Estimates, from a fitted model

For each compound: ML-estimated zero-frequency dielectric constant; ML-estimated band gap E_g [eV]
Bi3YB4S12 is 20.7 1.84
IrK3F7 is 6.1 2.03
NiCrTeO6 is 12.8 1.49
Fe5Eu3Ca3O15 is 24.0 1.82
Eu2Mn2SO9 is 12.1 2.24
YZn4B3O10 is 9.1 3.94
FeTiTaO6 is 37.9 2.14
Fe0.4Mg0.6Sb2O4 is 12.5 2.01
Ca8Sm2CdGa8Se24 is 12.5 2.47
Cs6Ba5P6O23 is 9.8 6.80
Ag3K7S5O20 is 7.9 4.88
Ca2MgMo0.19W0.81O6 is 18.9 3.24
TeP is 33.1 1.15
Cu0.08Ba1.92TbNbCe0.018O6.04 is 34.4 2.58
HfCaGeO5 is 16.7 5.33
Ga0.52Al1.48Se3 is 9.2 2.83